Q: What does ML-r2SCAN give for SrGeAsP (I4/mcm)?
A: The estimated least direct gap is 0.57 eV.

Q: What does ML-HSE06 give for Sr2CaGe2O7 (P-421m)?
A: The estimated least direct gap is 5.51 eV.

Q: What does ML-HSE06 give for HgPu2Br6 (C2/m)?
A: The estimated least direct gap is 2.09 eV.

Task: estimate the ML-HSEsol result for K2PaNbS6 (Fm-3m).
Answer: estimated least direct gap 1.06 eV

Task: estimate the ML-r2SCAN+U result for BaFe2OsS6 (P42/mcm).
Answer: estimated least direct gap 0.94 eV

Q: What does ML-r2SCAN give for Ba2Ta2O7 (I41md)?
A: The estimated least direct gap is 3.10 eV.

Task: estimate the ML-HSE06 result for MgZnSnF6 (P312).
Answer: estimated least direct gap 5.21 eV

Q: What does ML-HSE06 give for Sr4TeO2F8 (P42/nmc)?
A: The estimated least direct gap is 5.22 eV.

Q: What does ML-HSE06 give for MnOCl (Pmmn)?
A: The estimated least direct gap is 2.80 eV.

Task: estimate the ML-r2SCAN+rVV10 result for Ac2Cu2O5 (Pbcn).
Answer: estimated least direct gap 1.07 eV

Task: estimate the ML-HSE06 result for K2CdO2 (P-3m1).
Answer: estimated least direct gap 2.63 eV

Task: estimate the ML-r2SCAN+U result for YCuF5 (C2/c).
Answer: estimated least direct gap 3.05 eV

Q: What does ML-HSE06 give for Ba2AlSi2O6F3 (Cmmm)?
A: The estimated least direct gap is 6.92 eV.

Task: estimate the ML-HSE06 result for Mn13Ti4Bi2Si2O28 (C2/m).
Answer: estimated least direct gap 2.65 eV

Q: What does ML-HSE06 give for CsLi2PS4 (I-42m)?
A: The estimated least direct gap is 3.73 eV.

Task: estimate the ML-r2SCAN+rVV10 result for NbW2SeSb4Cl (R3m).
Answer: estimated least direct gap 0.77 eV